Predictions of a model fitted to DFT for possibly hypothetical materials

crystal & symmetry & method & absorption of a small sphere in water (400 to 700 nm) [μm²/μm³] \\
\hline
Al3ZnFeCu12Si2 & P4/mmm & ML-r2SCAN & 19 \\